Calculated results with some random noise added

Task: estimate the approximate HSE06 hybrid DFT result for Sr on Hf's site next to interstitial Cu in monoclinic HfO2 [P21/c].
Answer: binding energy (Sr_Hf[-1] + Cu_i[+2] → (Sr_Hf–Cu_i)[+1], positive if bound) 1.15 eV